Surrogate-model predictions

Q: What does estimated r2SCAN meta-GGA give for Hf_i diffusion in wurtzite AlN (net charge 0)?
A: The migration barrier is 1.85 eV.

Q: What does ML-r2SCAN meta-GGA give for As_i diffusion in zinc-blende ZnTe (singly positive)?
A: The migration barrier is 0.47 eV.

Task: estimate the ML-r2SCAN meta-GGA result for C-vacancy-assisted migration of C-site In in 4H-SiC (doubly negative).
Answer: migration barrier 4.27 eV

Q: What does ML-estimated r2SCAN meta-GGA give for Co-vacancy-assisted migration of Co-site Y in fluorite-type CoSi2?
A: The migration barrier is 2.81 eV.

Q: What does ML-predicted HSE06 hybrid DFT give for interstitial vanadium diffusion in zinc-blende InP (doubly positive)?
A: The migration barrier is 1.39 eV.

Task: estimate the ML-estimated r2SCAN meta-GGA result for Cr_i diffusion in anatase TiO2 (doubly positive).
Answer: migration barrier 1.03 eV

Task: estimate the estimated r2SCAN meta-GGA result for As-vacancy-assisted migration of As-site N in zinc-blende AlAs (singly positive).
Answer: migration barrier 2.68 eV

Task: estimate the surrogate r2SCAN meta-GGA result for H_i diffusion in rhombohedral AlLaO3 (singly positive).
Answer: migration barrier 0.46 eV

Task: estimate the surrogate HSE06 hybrid DFT result for N-vacancy-assisted migration of N-site Br in zinc-blende BN (singly negative).
Answer: migration barrier 7.55 eV

Q: What does surrogate r2SCAN meta-GGA give for C migration by the interstitial mechanism in In2O3 in Ia-3 (bixbyite, charge +4)?
A: The migration barrier is 1.64 eV.

Task: estimate the ML-estimated r2SCAN meta-GGA result for Ru_i diffusion in diamond-cubic Ge (net charge +4).
Answer: migration barrier 1.11 eV

Task: estimate the ML-estimated r2SCAN meta-GGA result for F migration by the vacancy mechanism in TiN in Fm-3m (rock-salt, on Ti's site, paired with a vacancy of Ti).
Answer: migration barrier 3.21 eV